Estimates, from a fitted model

# ML-estimated θ_D [K]; ML-estimated Young modulus [GPa]; ML-estimated atomic volume [Å³]; ML-estimated thermal conductivity k [W/(m K)]
Cs0.99Rb0.01: 39.7, 1.85, 112, 24
Ba0.6Mg1.4Si: 374, 85, 25, 2.6
Pt0.75Pd0.25Se2: 210, 70, 20, 4.0
Hf3S4: 303, 138, 19.1, 11
Zr3P4: 422, 166, 17.5, 5.4
CuCPbO4: 274, 60, 12.9, 1.8
CsHoMgTe3: 149, 31.0, 37, 0.8
BW3: 426, 439, 12.9, 30